Estimates, from a fitted model

For each compound: ML-estimated band gap [eV]; ML-estimated bulk modulus [GPa]
Co4C2O9: 3.16 133
Cs2Si3Sb2S10: 2.73 17.8
SrCaCdSb2: 0.86 39.6
Zr0.2Mn2.8O4 (zirconium manganese oxide): 2.15 160
MnKP2S6: 2.71 22.3
SrEr2CuO5 (strontium erbium copper oxide): 2.32 141
Na2MnH9 (P-62m): 3.44 22.4
Lu0.97Sc0.03Ga3S6: 2.90 51
Ge0.57Ag0.05Cd1.02Cu2.01Si0.41Se4: 1.47 66
hexagonal DyTlS2 (dysprosium thallium sulfide) (P6_3/mmc, #194): 2.03 48.7
LiTcO4 (I41/a): 3.27 31.4
Tl2Al2Sc2P4Se15: 1.82 25.7
Bi1.2Sb0.8Te1.7Se1.3: 0.21 43.8
CrTe3Ru: 0.03 50
Ga3TeSe2: 1.79 34.7
H0.15Li0.85Ge2N3: 3.91 131
Ca3Sn0.96Bi0.04O (calcium tin bismuth oxide): 0.71 66
cubic Pb0.93Sr0.07S (lead strontium sulfide) (Fm-3m, #225): 0.61 53
La0.99Nd0.01YO3 (lanthanum neodymium yttrium oxide): 5.67 143
Zn2AsI: 2.32 42.8
monoclinic CaCr2CuO8 (calcium chromium copper oxide) (C2/m, #12): 1.60 69
SnCsSbS5: 2.16 19.3
Si2.8Ge0.2N4: 5.20 239
RhRbGeSe4: 1.37 23.6